Approximate values from a learned model:

Task: estimate the ML-DFT-r2SCAN result for crystalline Ta3MoN4 on amorphous Al2O3 (remark: a learned potential made the glass; this method failed a lab check).
Answer: effective gate work function φ_m,eff 5.1 eV

Q: What does ML-DFT-r2SCAN give for a crystalline Pt₃Ti gate on amorphous HfSiO₄ (remark: a learned potential made the glass; this method failed a lab check)?
A: The effective gate work function φ_m,eff is 4.9 eV.

Q: What does ML-DFT-r2SCAN give for crystalline Ag3Ni on amorphous Al2O3 (remark: a learned potential made the glass; this method failed a lab check)?
A: The effective gate work function φ_m,eff is 4.5 eV.

Q: What does ML-DFT-r2SCAN give for a crystalline Nb₃Ti gate on amorphous HfO₂ (remark: a learned potential made the glass; this method failed a lab check)?
A: The effective gate work function φ_m,eff is 3.7 eV.

Q: What does ML-DFT-r2SCAN give for a crystalline TcW gate on amorphous SiO₂ (remark: a learned potential made the glass; this method failed a lab check)?
A: The effective gate work function φ_m,eff is 4.3 eV.

Task: estimate the ML-DFT-r2SCAN result for a crystalline Mo₃Zr gate on amorphous ZrO₂, with 7 interfacial O atoms per nm² (remark: a learned potential made the glass; this method failed a lab check).
Answer: effective gate work function φ_m,eff 4.0 eV

Task: estimate the ML-DFT-r2SCAN result for crystalline HfZrN2 on amorphous ZrO2 (remark: a learned potential made the glass; this method failed a lab check).
Answer: effective gate work function φ_m,eff 3.6 eV

Q: What does ML-DFT-r2SCAN give for Pt3Ta on amorphous Al2O3 with 7 O/nm² between them (remark: a learned potential made the glass; this method failed a lab check)?
A: The effective gate work function φ_m,eff is 5.9 eV.

Q: What does ML-DFT-r2SCAN give for an AlTa gate on amorphous SiO₂ (remark: a learned potential made the glass; this method failed a lab check)?
A: The effective gate work function φ_m,eff is 4.0 eV.

Task: estimate the ML-DFT-r2SCAN result for a crystalline V₃NbC₄ gate on amorphous HfO₂, with 7 interfacial O atoms per nm² (remark: a learned potential made the glass; this method failed a lab check).
Answer: effective gate work function φ_m,eff 4.3 eV

Task: estimate the ML-DFT-r2SCAN result for a crystalline MoSb gate on amorphous ZrO₂ (remark: a learned potential made the glass; this method failed a lab check).
Answer: effective gate work function φ_m,eff 4.3 eV

Q: What does ML-DFT-r2SCAN give for largely disordered IrLu on amorphous HfO2 with 7 O/nm² between them (remark: a learned potential made the glass; this method failed a lab check)?
A: The effective gate work function φ_m,eff is 3.9 eV.

Q: What does ML-DFT-r2SCAN give for a Pt₃Zr gate on amorphous ZrO₂ (remark: a learned potential made the glass; this method failed a lab check)?
A: The effective gate work function φ_m,eff is 4.6 eV.

Q: What does ML-DFT-r2SCAN give for Sc3Bi on amorphous ZrO2 (remark: a learned potential made the glass; this method failed a lab check)?
A: The effective gate work function φ_m,eff is 3.5 eV.

Task: estimate the ML-DFT-r2SCAN result for a LuW gate on amorphous HfO₂ (remark: a learned potential made the glass; this method failed a lab check).
Answer: effective gate work function φ_m,eff 3.3 eV

Task: estimate the ML-DFT-r2SCAN result for a crystalline IrTa gate on amorphous Al₂O₃, with 4.5 interfacial O atoms per nm² (remark: a learned potential made the glass; this method failed a lab check).
Answer: effective gate work function φ_m,eff 4.7 eV

Task: estimate the ML-DFT-r2SCAN result for a Mg₃Zr gate on amorphous Al₂O₃, with 2 interfacial O atoms per nm² (remark: a learned potential made the glass; this method failed a lab check).
Answer: effective gate work function φ_m,eff 3.4 eV

Task: estimate the ML-DFT-r2SCAN result for a crystalline W₃AuC₄ gate on amorphous ZrO₂, with 7 interfacial O atoms per nm² (remark: a learned potential made the glass; this method failed a lab check).
Answer: effective gate work function φ_m,eff 4.4 eV

Q: What does ML-DFT-r2SCAN give for a largely disordered PbPd gate on amorphous HfO₂, with 2 interfacial O atoms per nm² (remark: a learned potential made the glass; this method failed a lab check)?
A: The effective gate work function φ_m,eff is 5.0 eV.

Q: What does ML-DFT-r2SCAN give for an Ir₃Sb gate on amorphous HfO₂ (remark: a learned potential made the glass; this method failed a lab check)?
A: The effective gate work function φ_m,eff is 4.8 eV.

Q: What does ML-DFT-r2SCAN give for a crystalline WN gate on amorphous SiO₂ (remark: a learned potential made the glass; this method failed a lab check)?
A: The effective gate work function φ_m,eff is 4.4 eV.

Q: What does ML-DFT-r2SCAN give for a crystalline Ru₃MoN₄ gate on amorphous ZrO₂, with 4.5 interfacial O atoms per nm² (remark: a learned potential made the glass; this method failed a lab check)?
A: The effective gate work function φ_m,eff is 5.0 eV.

Q: What does ML-DFT-r2SCAN give for PdTa on amorphous ZrO2 with 7 O/nm² between them (remark: a learned potential made the glass; this method failed a lab check)?
A: The effective gate work function φ_m,eff is 4.3 eV.